Calculated results with some random noise added

Formula	Space group	System	Theory	Remark	Result
sinoite (Si2N2O)	-	C on N's site next to P on Si's site	approximate HSE06	-	Fermi-level-dependent binding energy at the valence band's top 0.22 eV
bulk 2H-WSe2	-	Cl-on-Se substitution in the first coordination shell of an empty Se lattice site	approximate HSE06	-	binding energy (positive if they attract) (Cl_Se(+1) + v_Se(0) → Cl_Se–v_Se(+1)) 0.1 eV
4H-SiC	-	substitutional As on the Si sublattice paired with Cl in place of one C atom	approximate HSE06	-	association energy for As_Si(+1) + Cl_C(-1) → As_Si–Cl_C(0) 1.31 eV
Hf0.5Zr0.5O2 in hafnia's polar orthorhombic form, with Hf and Zr in alternate (001) planes	-	one Ti atom in place of a host Hf atom adjacent to a single La atom replacing Hf	approximate HSE06	-	equilibrium binding energy at the conduction band's bottom 0.29 eV
alpha-quartz SiO2	P3221	C replacing an O atom beside Al in place of one Si atom	approximate HSE06	Al_Si–C_O(0) has rearranged away from the named sites	binding energy of the neutral pair 2.45 eV
monoclinic HfO2	-	substitutional Al on the Hf sublattice next to La substituting for Hf	approximate HSE06	-	complex binding energy with E_F at the conduction band's bottom 0.52 eV
baddeleyite (ZrO2)	-	Si-on-Zr substitution and the C_O substitutional defect on neighbouring sites	approximate HSE06	-	binding energy with pair and constituents neutral 1.74 eV
rutile GeO2	P42/mnm	As replacing a Ge atom beside an As_Ge substitution	approximate HSE06	-	binding energy (attraction positive) for As_Ge(+1) + As_Ge(+1) → As_Ge–As_Ge(+2) -0.15 eV
B3 AlAs	-	Si_Al-V_As pair	approximate HSE06	Si_Al–v_As can rearrange into a lower defect	binding energy for Si_Al(+1) + v_As(-1) + e⁻ → Si_Al–v_As(-1) 0.65 eV
alpha-GaN	-	nearest-neighbour configuration of the Be-on-Ga substitution and an interstitial Be atom	approximate HSE06	-	complex binding energy, Be_Ga(-1) + Be_i(+2) → Be_Ga–Be_i(+1) 1.92 eV
α-Al2O3	-	C on the O sublattice in the first coordination shell of the F-on-O substitution	approximate HSE06	C_O–F_O(+5) may not be converged; the host may rearrange around C_O–F_O(+5); C_O(+4) may not be converged	binding energy (positive if they attract) (C_O(+4) + F_O(+1) → C_O–F_O(+5)) -0.92 eV
wurtzite AlN	P63mc	complex of one Ti atom in place of a host Al atom and Si occupying one Al site at nearest-neighbour separation	approximate HSE06	-	binding energy (positive if they attract) (Si_Al(+1) + Ti_Al(-1) → Si_Al–Ti_Al(0)) 0.72 eV
BN	F-43m	H_i-H_i pair	approximate HSE06	-	neutral-state association energy 3.63 eV
β-Ga2O3	-	In on Ga's site next to Si on Ga's site	approximate HSE06	-	complex binding energy with E_F at the host's own trapped hole's level 0.12 eV
zinc-blende InP	-	N_P substitutional defect paired with O at a site normally held by P at nearest-neighbour distance	approximate HSE06	-	binding energy (positive if they attract) (N_P(0) + O_P(+1) → N_P–O_P(+1)) 0.32 eV
wurtzite ZnO	-	complex of Na occupying one Zn site and an empty O lattice site at nearest-neighbour separation	approximate HSE06	a level of Na_Zn may be missing	charge-neutral pair binding energy 1.65 eV
SiGe, ordered as zinc blende (the real alloy is random)	-	Ga on Si's site next to Ga on Si's site	approximate HSE06	-	fixed-charge binding energy (q = -2) -0.34 eV
diamond cubic Si	Fd-3m	1NN complex of the As_Si substitutional defect with Sb substituting for Si	approximate HSE06	-	defect-pair binding energy for As_Si(+1) + Sb_Si(+1) + 2 e⁻ → As_Si–Sb_Si(0) 0.28 eV
rock-salt MgO	-	Ga on the Mg site next to Li on the Mg site	approximate HSE06	-	binding energy for Ga_Mg(-1) + Li_Mg(-1) → Ga_Mg–Li_Mg(-2) -0.59 eV
bixbyite In2O3	Ia-3	C at an O site paired with Zn on the In site	approximate HSE06	-	charge-neutral pair binding energy 3.82 eV
hexagonal La2O3	-	Si_La-H_i pair	approximate HSE06	-	binding energy with pair and constituents neutral 3.36 eV
litharge-type SnO	-	nearest-neighbour configuration of N occupying one O site and Ga at a site normally held by Sn	approximate HSE06	-	fixed-charge binding energy for Ga_Sn(-1) + N_O(-1) → Ga_Sn–N_O(-2) -0.38 eV
3C-GaP	-	Cd_Ga-Cd_Ga pair	approximate HSE06	-	binding energy of the -2 complex -0.22 eV
In0.5Ga0.5As, with In and Ga in alternate (001) planes (the real alloy is mostly random)	-	nearest-neighbor pair of a missing As atom and Be in place of one Ga atom	approximate HSE06	-	binding energy associated with Be_Ga(-1) + v_As(+1) + 2 h⁺ → Be_Ga–v_As(+2) 1.24 eV